{"formula": "Lu5Cd2P5F", "sg": "Cmcm", "xc": "ML-r²SCAN+rVV10", "imaginary part of the dielectric function at 633 nm": 6}
{"formula": "Sc5Se6", "sg": "C2/m", "xc": "ML-DFT-r2SCAN", "imaginary part of the dielectric function at 633 nm": 1}
{"formula": "ZrSc5Rh6", "sg": "Cmmm", "xc": "ML-DFT-r2SCAN", "imaginary part of the dielectric function at 633 nm": 11}
{"formula": "Ba3La2Sn3", "sg": "C2/m", "xc": "ML-DFT-r2SCAN", "imaginary part of the dielectric function at 633 nm": 16}
{"formula": "SmRhIn2", "sg": "Cmcm", "xc": "ML-DFT-r2SCAN", "imaginary part of the dielectric function at 633 nm": 18}
{"formula": "Ti3Cu3Al2", "sg": "P63/mcm", "xc": "ML-DFT-r2SCAN", "imaginary part of the dielectric function at 633 nm": 24}
{"formula": "MnFeNiSi", "sg": "R-3m", "xc": "ML-DFT-r2SCAN", "imaginary part of the dielectric function at 633 nm": 18}
{"formula": "Y7Mg7Zr4Ni7MoRh7", "sg": "I-4", "xc": "ML-DFT-r2SCAN", "imaginary part of the dielectric function at 633 nm": 21}